# Predictions of a model fitted to DFT for materials that may not exist (not simulated directly)

Crystal, Space group, Functional, Ideal PCE at 0.5 μm absorber thickness (direct transitions only) [%]
MgTi(NbO4)2, C2/m, ML-r2SCAN shifted to the HSE06 gap, 0.1
Li4USe4, P63/m, ML-r2SCAN shifted to the HSE06 gap, 8.3
Sr(OH)Br, Pnma, ML-r2SCAN shifted to the HSE06 gap + spin-orbit coupling, 0.0
Li6SeS2, I4/mmm, ML-r2SCAN shifted to the HSE06 gap, 0.0
C6H7N3O2, P21/c, ML-r2SCAN+rVV10 shifted to the HSE06 gap, 0.7
C36H26S4, P-1, ML-r2SCAN+rVV10 shifted to the HSE06 gap, 23.7
CaPb2S3, Immm, ML-r2SCAN shifted to the HSE06 gap + spin-orbit coupling, 28.8
CdMn2SiO6, C2, ML-r2SCAN+U shifted to the HSE06 gap, 11.4
BO(OH), Pmn21, ML-r2SCAN shifted to the HSE06 gap, 0.1
CsRb4Au5, P4/mmm, ML-r2SCAN shifted to the HSE06 gap + spin-orbit coupling, 3.9
NaHg2IrO6, P21/c, ML-r2SCAN shifted to the HSE06 gap, 28.3
Na2GeMoO6, R3, ML-r2SCAN shifted to the HSE06 gap, 0.1
K2MoRh10Se18, F-43m, ML-r2SCAN shifted to the HSE06 gap, 25.5
Na6Cd2O5, P42/mnm, ML-r2SCAN shifted to the HSE06 gap, 12.7
KHgBr3, C2/m, ML-r2SCAN+rVV10 shifted to the HSE06 gap, 1.1
K4Rb2SbAs, P-6m2, ML-r2SCAN+rVV10 shifted to the HSE06 gap, 18.0
K2NiF5, P4/mmm, ML-r2SCAN+U shifted to the HSE06 gap, 0.0
Ti4Si2NiO12, Cm, ML-r2SCAN shifted to the HSE06 gap, 20.4
C16H17Cl3O2, P-1, ML-r2SCAN+rVV10 shifted to the HSE06 gap, 0.1
Th8FeBiSb7Pt7, F-43m, ML-r2SCAN shifted to the HSE06 gap + spin-orbit coupling, 18.9
Ag2PtBr6, R-3, ML-r2SCAN+rVV10 shifted to the HSE06 gap, 14.0
C18H20N2O4S2, P3, ML-r2SCAN+rVV10 shifted to the HSE06 gap, 0.0
SnNb3O10, Fddd, ML-r2SCAN+U shifted to the HSE06 gap, 18.0
RbTl(SH)2, I4/m, ML-r2SCAN shifted to the HSE06 gap, 3.7
olivine-type Mg2SnSe4, -, ML-r2SCAN shifted to the HSE06 gap, 11.7
C9H13N5O3, P-1, ML-r2SCAN+rVV10 shifted to the HSE06 gap, 0.1
ScTa3(VO4)6, R3, ML-r2SCAN shifted to the HSE06 gap, 0.1
Sr4Al6O13, P-1, ML-r2SCAN+rVV10 shifted to the HSE06 gap, 0.1
Ba5Cr3O12Cl, P63, ML-r2SCAN+U shifted to the HSE06 gap, 8.2
Tl2H2S, C2/m, ML-r2SCAN+rVV10 shifted to the HSE06 gap, 17.3
Th3VIn6Se11, Pbca, ML-r2SCAN+rVV10 shifted to the HSE06 gap, 22.1
C15H20N4, C2/m, ML-r2SCAN+rVV10 shifted to the HSE06 gap, 0.7